Properties predicted by machine learning for real and hypothetical materials.

formula; space group; theory; elastic anisotropy (universal index)
PuBe₂CsF₈; #155; ML-r2SCAN; 1.37